Output of a DFT surrogate for possibly hypothetical materials

Within ML-r2SCAN, Zn-Ge-Sb glass (37 at.% Ge and 17 at.% Sb, balance Zn) (remark: a learned potential made the glass) is found to have a static dielectric constant of 24.8. tantalum silicon niobium oxide glass (Si/(Ta+Si+Nb) = 0.3, Nb/(Ta+Si+Nb) = 0.13) was studied in ML-r2SCAN (remark: a learned potential made the glass), where its static dielectric constant equals 12.6. amorphous Si91Fe5La4 oxynitride with 67% N was studied in ML-r2SCAN (remark: a learned potential made the glass), where its static dielectric constant equals 8.4. amorphous As27Ge35Te23Se15 was studied in ML-r2SCAN (remark: a learned potential made the glass), where its static dielectric constant equals 20.7. Within ML-r2SCAN, hafnium tantalum zirconium aluminum oxide glass (Ta/(Hf+Ta+Zr+Al) = 0.17, Zr/(Hf+Ta+Zr+Al) = 0.12, Al/(Hf+Ta+Zr+Al) = 0.03) (remark: a learned potential made the glass) is found to have a static dielectric constant of 19.6. amorphous Sb60Ga40 oxide was studied in ML-r2SCAN (remark: a learned potential made the glass), where its static dielectric constant equals 13.5. ZnAlON glass (38.5 at.% Zn, 12.8 at.% Al, 30.7 at.% O and 18 at.% N) was studied in ML-r2SCAN (remark: a learned potential made the glass), where its static dielectric constant equals 12.2. S-Ge-As-Si glass (30 at.% Ge, 16 at.% As and 15 at.% Si, balance S) was studied in ML-r2SCAN (remark: a learned potential made the glass), where its static dielectric constant equals 12.3. Within ML-r2SCAN, scandium barium oxide glass (Sc₀.₈₇Ba₀.₁₃O₁.₄₃₅) (remark: a learned potential made the glass) is found to have a static dielectric constant of 18.8. amorphous Ge41La23Mo22Ti14 oxide was studied in ML-r2SCAN (remark: a learned potential made the glass), where its static dielectric constant equals 13.7. Within ML-r2SCAN, niobium silicon oxide glass (Nb₀.₉₅Si₀.₀₅O₂.₄₇₅) (remark: a learned potential made the glass) is found to have a static dielectric constant of 22.6. HfLuON glass (30.6 at.% Hf, 7.2 at.% Lu, 43 at.% O and 19.3 at.% N) was studied in ML-r2SCAN (remark: a learned potential made the glass), where its static dielectric constant equals 21.9. amorphous Sn19S49Ge32 was studied in ML-r2SCAN (remark: a learned potential made the glass), where its static dielectric constant equals 22.4. Within ML-r2SCAN, As-Al-Ge glass (40 at.% Al and 17 at.% Ge, balance As) (remark: a learned potential made the glass) is found to have a static dielectric constant of 14.7. amorphous Zn71Ga20W9 oxide was studied in ML-r2SCAN (remark: a learned potential made the glass), where its static dielectric constant equals 13.4. Within ML-r2SCAN, Ge-Si-O glass (cation ratio Ge:Si = 52:48) (remark: a learned potential made the glass) is found to have a static dielectric constant of 4.63. Within ML-r2SCAN, indium silicon oxide glass (Si/(In+Si) = 0.33) (remark: a learned potential made the glass) is found to have a static dielectric constant of 11.7. amorphous Sb28Ga34S26Se12 was studied in ML-r2SCAN (remark: a learned potential made the glass), where its static dielectric constant equals 19.2. Within ML-r2SCAN, AlHfSiON glass (26.3 at.% Al, 8.5 at.% Hf, 7.6 at.% Si, 29.4 at.% O and 28.2 at.% N) (remark: a learned potential made the glass) is found to have a static dielectric constant of 11.8. Within ML-r2SCAN, Si₀.₆₅₉C₀.₃₄₁:H glass (12 at.% H, 2.136 g/cc) (remark: a learned potential made the glass) is found to have a static dielectric constant of 12.6. Within ML-r2SCAN, tin indium aluminum oxide glass (In/(Sn+In+Al) = 0.27, Al/(Sn+In+Al) = 0.25) (remark: a learned potential made the glass) is found to have a static dielectric constant of 13.8. Within ML-r2SCAN, amorphous Ge42As19Se39 (remark: a learned potential made the glass) is found to have a static dielectric constant of 17.9. Within ML-r2SCAN, amorphous La66Sb23Na11 oxide (remark: a learned potential made the glass) is found to have a static dielectric constant of 20.8. Within ML-r2SCAN, amorphous Zn51W27Ge17Ga5 oxide (remark: a learned potential made the glass) is found to have a static dielectric constant of 11.1.